{"compound": "Pnma SrCaGe(100)/I4/m Ba2CaWO6(001) interface", "method": "ML-r2SCAN+rVV10 with HSE06 band edges", "valence offset (film less substrate) [eV]": 3.8}
{"compound": "C2/c Li3TaO4(001)/P42/mnm MgF2(110) interface", "method": "ML-r2SCAN+rVV10 with HSE06 band edges", "valence offset (film less substrate) [eV]": 2.6}
{"compound": "P-3m1 HfS2(0001)/F-43m BAs(111)B interface", "method": "ML-r2SCAN+rVV10 with HSE06 band edges", "valence offset (film less substrate) [eV]": -1.2}
{"compound": "Pnma YScO3(110)/F-43m ScPdSb(110) interface", "method": "ML-r2SCAN+rVV10 with HSE06 band edges", "valence offset (film less substrate) [eV]": -3.9}
{"compound": "Fm-3m LiH(100)/Cmc21 Cs2Se3(110) interface", "method": "ML-r2SCAN+rVV10 with HSE06 band edges", "valence offset (film less substrate) [eV]": -0.3}
{"compound": "Pbcn BiVO4(001)/F-43m BP(110) interface", "method": "ML-r2SCAN+rVV10 with HSE06 band edges", "valence offset (film less substrate) [eV]": -2.6}
{"compound": "Fm-3m HoN(100)/Fd-3m Si(100) interface, lattice match 2", "method": "ML-r2SCAN+rVV10 with HSE06 band edges", "remark": "4f levels left out", "valence offset (film less substrate) [eV]": -0.5}
{"compound": "P212121 As2O5(110)/P2/c Lu2WO6(101) interface, lattice match 3", "method": "ML-r2SCAN+rVV10 with HSE06 band edges", "valence offset (film less substrate) [eV]": 0.0}
{"compound": "P4/nmm PrOBr(001)/P63/mmc CaIn2P2(0001) interface", "method": "ML-r2SCAN+rVV10 with HSE06 band edges", "remark": "4f levels left out", "valence offset (film less substrate) [eV]": -3.6}
{"compound": "P-3m1 HfSe2(0001)/R-3m CaUO4(01-12) interface", "method": "ML-r2SCAN+rVV10 with HSE06 band edges", "valence offset (film less substrate) [eV]": 1.3}
{"compound": "P63/mmc WSe2(0001)/P-4m2 InGaAs2(100) [zincblende (110)] interface", "method": "ML-r2SCAN+rVV10 with HSE06 band edges", "valence offset (film less substrate) [eV]": -0.2}
{"compound": "Pa-3 MgTe2(100)/Pm-3m Ca3BiN(100) interface", "method": "ML-r2SCAN+rVV10 with HSE06 band edges", "valence offset (film less substrate) [eV]": -1.3}
{"compound": "Imma Zn2SnO4(010) [spinel (110)]/P3121 GeO2(01-11) interface, lattice match 4", "method": "ML-r2SCAN+rVV10 with HSE06 band edges", "valence offset (film less substrate) [eV]": 1.7}
{"compound": "Immm Li2PdO2(001)/P21/c ZrO2(11-1) interface", "method": "ML-r2SCAN+rVV10 with HSE06 band edges", "valence offset (film less substrate) [eV]": 1.2}
{"compound": "F-43m GaP(110)/I-42d CuGaTe2(110) interface", "method": "ML-r2SCAN+rVV10 with HSE06 band edges", "valence offset (film less substrate) [eV]": -0.5}
{"compound": "F-43m ZnTe(110)/R-3m MgAl2Se4(0001) interface", "method": "ML-r2SCAN+rVV10 with HSE06 band edges", "valence offset (film less substrate) [eV]": -0.1}